| crystal | space group | case | theory | remark | result |
|---|---|---|---|---|---|
| V4SiAs | Pnma | - | ML-DFT (r2SCAN) | - | D(EF) 0.68 per eV per atom |
| Ba6Ca3Si6C4N2 | Immm | - | ML-DFT (r2SCAN) | - | absorption cross section per unit volume of a small sphere in water from 400 to 700 nm 13.9 μm²/μm³ |
| YAlO4 | P2/c | - | ML-DFT (r2SCAN) | - | Frohlich coupling strength for holes 4.3 |
| Mg3Mo7O24 | P2_1 | - | ML-r2SCAN+U | - | d(log moment)/d(log volume) 0.02 |
| amorphous In69Sn18Mg8Ga5 oxide | - | - | ML-r2SCAN+rVV10 | a learned potential made the glass | average distance between bonded atoms 2.123 angstrom |
| Sc3GaS6 | Cmc21 | - | ML-DFT (r2SCAN) | - | maximum thickness-shear electromechanical coupling coefficient k² 0.5 % |
| NaHf2(PO4)3 | R-3c | - | ML-r2SCAN shifted to the HSE06 gap | - | optical birefringence at 589 nm 0.0156 |
| SiGa2 | Cmmm | - | ML-DFT (r2SCAN) | - | universal anisotropy index A^U 1.71 |
| ordered Mg0.5Hg0.5As0.25P0.75 | C2 | - | ML-DFT (r2SCAN) | - | magnitude of dh 1.75 pC/N |
| Ti4SbPPb10W4 | I4/mmm | - | ML-DFT (r2SCAN) | - | interband ε2 at 1 eV 37.6 |
| Ba4Al6O13 | C2 | - | ML-DFT (r2SCAN) | - | Frohlich constant for electrons 3.30 |
| Hg(AsF6)F | P-1 | (10-1) surface, from the bulk band edges | ML-hybrid DFT (HSE06) | - | conduction band minimum below the vacuum level 6.07 eV |
| MnCo6Ge6 | P6/mmm | - | ML-DFT (r2SCAN) | - | magnitude of the spin polarisation P at the Fermi energy 2.2 % |
| junction between ZnSTe (Te fraction 0.5625) and AlAs, coherently strained to (001)-oriented GaAs | - | - | ML-HSE06 with spin–orbit coupling | - | estimated Eg(first layer) 1.97 eV |
| TlAtI2 | R-3m | - | ML-r2SCAN+rVV10 shifted to the HSE06 gap | - | optical constant n at 589 nm 2.76 |
| Na6PtBr8 | Fm-3m | - | ML-r2SCAN+rVV10 | - | estimated minimum vertical gap between the valence and conduction bands 1.73 eV |
| Sr4Al6InCu2Au7 | P-4m2 | - | ML-DFT (r2SCAN) | - | energy of formation including the spin-orbit interaction -0.60 eV/atom |
| Fm-3m CoSi2(110) on Pa-3 SrN2O6(110) | - | - | ML-r2SCAN+rVV10 | - | shortest distance across the interface 1.72 angstrom |
| Ag(001) on WB(110) (α-MoB structure) | - | - | ML-r2SCAN+rVV10 | this method failed a lab check | min(W_sep, 2γ_metal) 2.24 J m-2 |
| KCo2Cr3S8 | C2/m | - | ML-r2SCAN shifted to the HSE06 gap | - | optical birefringence at 589 nm 0.70 |
| Nb2Cr2MoRuN | P1 | - | ML-DFT (r2SCAN) | - | Debye temp. 496 K |
| BaCoP2O7 | P-1 | - | ML-r2SCAN+U | - | estimated energy gap including spin-orbit interaction 3.81 eV |
| Sr2H25C27N3O18 | P-1 | - | ML-r2SCAN with spin–orbit coupling | - | r2SCAN gap with SOC 2.50 eV |
| Al3In4Ge3N11 | P1 | point defect N_i | ML-hybrid DFT (HSE06) | further charges may be stable | trap depth Ec − Et (0/+1) 0.81 eV |
| C20H16ClSO | P-1 | - | ML-r2SCAN+rVV10 | - | hole DOS mass mdh 5.7 m0 |
| LaY9Sc2Pd8Au3 | R-3m | - | ML-DFT (r2SCAN) | - | reflectivity for light of wavelength 633 nm 58.4 % |
| melt-quenched amorphous Si0.57Mg0.43O1.43N0.09 | - | - | ML-r2SCAN+rVV10 | a learned potential made the glass | average distance between bonded atoms 1.825 angstrom |
| Ga3Si | P6_3/mmc | - | ML-DFT (r2SCAN) | - | longitudinal wave velocity 3.96 km/s |
| Rb2PbO3 | P6_3/mcm | - | ML-r2SCAN with spin–orbit coupling | - | r2SCAN gap with SOC 1.61 eV |
| MgAl | P213 | (110) surface | ML-DFT (r2SCAN) | - | direction-averaged surface stress (tensile positive) 0.91 N/m |
| PuHfO3Cl | C2/m | - | ML-DFT (r2SCAN) | - | energy of cohesion 6.64 eV/atom |
| ordered UAl0.5In0.5 | P4/mmm | - | ML-DFT (r2SCAN) | - | interband ε2 at 1 eV 42.2 |